Crystal; Symmetry; System; Functional; Result
Nb2PtGe; P21/m; (101) surface; ML-RPBE; CH3 adsorption energy (RPBE) 0.27 eV
YbPtIn2(100) surface; Cmcm; -; ML-RPBE; DFT-RPBE adsorption energy E_ads of O -1.13 eV
Ta35TlSn3GeC28Sb10(0001) surface; R3; -; ML-DFT-r2SCAN; r2SCAN-calculated hydrogen adsorption energy ΔE_H -0.16 eV
Ca5Ge4(010) surface; C2/m; -; ML-RPBE; DFT-RPBE adsorption energy E_ads of H -0.51 eV
Mo5TaCa3; C2/m; (010) surface; an ML model of the study of adsorption in HSE06 (starting from r2SCAN's structures); CO adsorption energy (HSE06) -2.44 eV
Mn6Cr4Ni6P5Ir5(11-2) surface; P1; -; ML-RPBE; CO adsorption energy (RPBE) -1.75 eV
W2CoB2; Immm; (211) surface; ML-DFT-r2SCAN; r2SCAN-calculated sulfur adsorption energy ΔE_S -2.65 eV
Fe3NiP2(11-21) surface; P-62m; -; ML-RPBE; DFT-RPBE adsorption energy E_ads of O -0.30 eV
K8InGa7Te16; P3112; (2-1-14) surface; an ML model of the study of adsorption in HSE06 (starting from r2SCAN+rVV10's structures); CO adsorption energy (HSE06) -0.19 eV
Mn2AlSi(501) surface; Pmmm; -; ML-DFT-r2SCAN; CO adsorption energy (r2SCAN) -1.54 eV
Mg2Cu3Mn(10-12) surface; P63/mmc; -; ML-RPBE; DFT-RPBE adsorption energy E_ads of C 2.76 eV
Se4S4N7O7(001) surface; P21212; -; ML-RPBE; OH adsorption energy (RPBE) 1.24 eV
Ra2TiVS6(10-10) surface; P-3m1; -; ML-RPBE; DFT-RPBE adsorption energy E_ads of O 1.58 eV
BaCr2O4(111) surface; Fd-3m; -; ML-RPBE; DFT-RPBE adsorption energy E_ads of H -0.42 eV
Dy2Pd2Sc(201) surface; P4/mbm; -; ML-RPBE; CO adsorption energy (RPBE) -1.91 eV
Ca3Rh3Zn8(121) surface; Immm; -; ML-RPBE; OH adsorption energy (RPBE) -0.99 eV